Estimates, from a fitted model

# ML-estimated unit-cell parameter a [Å]; ML-estimated mean atomic volume [Å³]; ML-estimated rigidity modulus [GPa]; ML-estimated modulus of compression [GPa]
Re2Rb3Cl10O [I4/mmm, #139]: 9.3, 28, 7.1, 14.1
Eu3PrCo8P8 [I4/mmm, #139]: 3.93, 15.7, 63, 77
EuGa2Ge2 [P-3m1]: 4.28, 22, 34.7, 55
RhNbCrAlV [Im-3m, #229]: 5.14, 14.4, 86, 185
Tl5Cd2I4H5 [I4/mcm]: 7.6, 26, 7.6, 18.2
Zr4.25Hf0.75Si3 [P63/mcm, #193]: 7.7, 18.8, 91, 132
Ce3Zr0.03Sn0.97N0.91O0.08 [Pm-3m, #221]: 5.15, 25, 40.9, 78
OsV3 [Pm-3n, #223]: 4.70, 13.7, 117, 247
BiGd2N [P4/nmm, #129]: 4.42, 24, 34.0, 75
Os0.9W0.1O2 [P42/mnm]: 5.10, 10.9, 103, 285
Ru2Cs3Br9 [P63/mmc, #194]: 8.0, 33, 6.0, 12.5
Mg3V4BaO12 [Im-3, #204]: 7.3, 11.4, 65, 129
SmP7Au3 [R-3c]: 6.9, 19.0, 43.5, 97
Co2HfAs [Fm-3m, #225]: 6.21, 13.6, 76, 186
CeRbF4 [Fm-3m, #225]: 6.4, 17.5, 23.8, 50
ZnEuP [P4/nmm, #129]: 4.18, 22, 39.5, 56
SnZnCe [P63mc, #186]: 4.52, 25, 38.3, 63
CuBi(FSe3)2 [P-31c]: 8.6, 23, 12.9, 28.7
CuCa2P2 [I4/mmm, #139]: 4.15, 20, 42.5, 65
Ru2SrSi2 [I4/mmm, #139]: 4.18, 18.1, 63, 85
Pd0.897Ni0.078Mn1.05Te0.975 [F-43m, #216]: 7.0, 21, 20.2, 75
Li2BaNi(AsO4)2 [P-3m1]: 5.11, 12.3, 42.0, 68
HfBa3O5 [I4/mcm, #140]: 7.6, 18.0, 45.6, 91
Ag0.11Sn0.89 [P63/mmc, #194]: 8.2, 26, 12.1, 50.0
Hf6P13Pd20 [P-6]: 9.0, 14.9, 51, 163
TbSi2Au10 [P4/nmm]: 7.9, 17.4, 26.5, 137
Ga8F3 [R3, #146]: 8.0, 17.3, 24.4, 56
NiMn2 [Fd-3m, #227]: 4.45, 12.8, 65, 105
Tl5Pd2 [P63/mmc]: 8.2, 23, 17.2, 57
Tl2K3Br9 [R-3c, #167]: 10.3, 35, 5.4, 12.6
SrNi2P0.43Ge1.57 [I4/mmm, #139]: 4.29, 17.4, 41.7, 74